Estimates for ideal, clean interfaces

We ran estimated r²SCAN+rVV10 on Fm-3m Pt(100)/Pbcn Mo<sub>2</sub>C(101) and found that its work of separation per unit area is 4.76 J m⁻².
We ran estimated r²SCAN+rVV10 on P6<sub>2</sub>22 TaGe<sub>2</sub>(0001)/P-42<sub>1</sub>c Pd<sub>4</sub>S(100) and found that its work of separation per unit area is 3.71 J m⁻².
We ran estimated r²SCAN+rVV10 on Pt(111) on TiAl-ended Ti3AlC(111) (antiperovskite structure) (remark: this method has passed no lab check, and failed one on pairs that react) and found that its interface separation energy is 5.94 J m⁻².
We ran estimated r²SCAN+rVV10 on F-43m LiZnP(110)/Fm-3m NaI(110) and found that its work of separation per unit area is 0.31 J m⁻².
When Imm2 Cu2GeTe3(101) on Fm-3m Ni(111) is calculated with estimated r²SCAN+rVV10, the work of separation per unit area is 2.06 J m⁻².
We ran estimated r²SCAN+rVV10 on I4/mmm Pr<sub>2</sub>O<sub>2</sub>Te(103)/Fd-3m Ge(110) and found that its work of separation per unit area is 0.94 J m⁻².
When Fm-3m ZrC(100)/Pm-3m NdHg(111) is calculated with estimated r²SCAN+rVV10, the work of separation per unit area is 1.75 J m⁻².
We ran estimated r²SCAN+rVV10 on R-3m BaSiF<sub>6</sub>(10-10)/I4/mmm Ba<sub>2</sub>ZrS<sub>4</sub>(001) and found that its work of separation per unit area is 0.44 J m⁻².